Rough figures, taken from calculations and perturbed at random

When P on Si's site next to P on Si's site in 4H-SiC [P63mc] is calculated with approximate HSE06, the association energy (neutral defects, energy released on pairing) is -0.23 eV.

When the S–vacancy pair moving on the O sublattice in β-gallium oxide [C2/m] (neutral) is calculated with approximate r2SCAN, the migration energy along [0 1 0] is 3.24 eV.

When C on O's site next to Zr on Hf's site in HfO2 [Pca21] is calculated with approximate HSE06, the association energy ((C_O-Zr_Hf)′′ from C_O′′ + Zr_Hf×, energy released on pairing) is -0.13 eV.

We ran approximate HSE06 on Ag on Zn's site next to Sn on Zn's site in wurtzite ZnO [P63mc] (remark: at or just beyond a band edge in HSE06) and found that its (0/+) level relative to the valence band maximum is 3.06 eV.

We ran approximate HSE06 on Mn on Ga's site next to interstitial F in wurtzite GaN [P63mc] (remark: Mn_Ga–F_i can rearrange into a lower defect; F_i can rearrange into a lower defect) and found that its association energy ((Mn_Ga-F_i)•• from Mn_Ga• + F_i•, energy released on pairing) is 0.42 eV.

When a vacancy–Si defect pair (VN–SiN) in beta-silicon nitride is calculated with approximate HSE06, the (2-/0) level relative to the valence band maximum is 2.87 eV.

When a Li–Ga defect pair (Li_i–Ga_Si) in silicon-I is calculated with approximate HSE06, the association energy (neutral defects, energy released on pairing) is 1.49 eV.

When a H–Hf defect pair (H_i–Hf_Al) in theta-alumina is calculated with approximate HSE06, the association energy ((Hf_Al-H_i)′′ from Hf_Al′ + H_i′, energy released on pairing) is -0.09 eV.

When a N–N defect pair (NO–NO) in alpha-quartz silica is calculated with approximate HSE06 (remark: the host may rearrange around N_O–N_O(+3); N_O–N_O(+3) may not be converged; the host may rearrange around N_O–N_O(+2)), the (2+/3+) level relative to the valence band maximum is 0.58 eV.

We ran approximate HSE06 on a H–W defect pair (H_i–W_Hf) in monoclinic HZO [Pc] (long-range-ordered alloy) (remark: some electrons of W_Hf–H_i(-5) may be the host's own; W_Hf–H_i(-5) may not be converged; the host may rearrange around W_Hf–H_i(-5); some electrons of W_Hf(-4) may be the host's own) and found that its association energy ((W_Hf-H_i)′′′′′ from W_Hf′′′′ + H_i′, energy released on pairing) is 0.12 eV.

We ran approximate HSE06 on a Mo–Ga defect pair (MoIn–GaIn) in bixbyite indium oxide [Ia-3] and found that its association energy ((Ga_In-Mo_In)•• from Ga_In× + Mo_In••, energy released on pairing) is 0.37 eV.

We ran approximate HSE06 on an O–Al defect pair (ON–AlSi) in orthorhombic disilicon dinitride oxide [Cmc2_1] and found that its association energy ((Al_Si-O_N)• from Al_Si× + O_N•, energy released on pairing) is 0.74 eV.

We ran approximate HSE06 on a Si–F defect pair (SiZr–FO) in monoclinic zirconia and found that its (-/+) level relative to the valence band maximum is 4.91 eV.

When F on O's site next to Ga on Ge's site in rutile GeO2 [P42/mnm] is calculated with approximate HSE06, the association energy (neutral defects, energy released on pairing) is 4.09 eV.

We ran approximate HSE06 on Ru interstitial migration in bixbyite yttrium oxide [Ia-3] (+1 charge state, unpaired electrons: 1) (remark: If the spin changes on the way, to 3 unpaired electrons, the barrier in r2SCAN could be as low as 2.10 eV; If the spin changes on the way, to 3 unpaired electrons, the barrier in HSE06 could be as low as 2.14 eV) and found that its migration barrier for 3D percolation is 1.72 eV.

We ran approximate HSE06 on a C–Be defect pair (CN–BeAl) in wurtzite aluminum nitride [P6_3mc] (remark: Be_Al–C_N(+6) can rearrange into a lower defect; Be_Al–C_N(+6) may not be converged; C_N(+5) may not be converged) and found that its association energy (Fermi level at the valence band maximum, energy released on pairing) is 4.01 eV.

We ran approximate HSE06 on a P–P defect pair (PSi–PGe) in zinc-blende SiGe (long-range-ordered alloy) (remark: P_Ge–P_Si can rearrange into a lower defect; P_Si(+1) can rearrange into a lower defect) and found that its association energy ((P_Ge-P_Si)• from P_Ge• + P_Si• + e⁻, energy released on pairing) is 0.05 eV.

We ran approximate HSE06 on a N–N defect pair (NO–NO) in tetragonal hafnium silicate [I4_1/amd] (remark: the host may rearrange around N_O–N_O(+3)) and found that its (2+/3+) level relative to the valence band maximum is 1.64 eV.

When Si on Ga's site next to Si on Ga's site in zinc-blende GaAs [F-43m] is calculated with approximate HSE06, the association energy (neutral defects, energy released on pairing) is -1.09 eV.

We ran approximate r2SCAN on Ge migration by the vacancy mechanism in Mo [Im-3m] (bcc, on Mo's site, paired with a vacancy of Mo) and found that its migration barrier for 3D percolation is 1.64 eV.

We ran approximate HSE06 on F on O's site next to F on O's site in InGaZnO4 [P2/m] (an ordered alloy) and found that its association energy (neutral defects, energy released on pairing) is -0.37 eV.

We ran approximate HSE06 on a vacancy–Si defect pair (VAs–SiAl) in B3 aluminum arsenide (remark: Si_Al–v_As can rearrange into a lower defect) and found that its (0/2+) level relative to the valence band maximum is 0.59 eV.

We ran approximate HSE06 on Se on P's site next to a vacancy of P in zinc-blende InP [F-43m] and found that its association energy (Fermi level in the middle of the gap, energy released on pairing) is -0.25 eV.

We ran approximate r2SCAN on Zr interstitial migration in hexagonal lanthanum oxide [P-3m1] (+2 charge state, unpaired electrons: 2) and found that its barrier to migration along the (0 0 1) plane is 1.7 eV.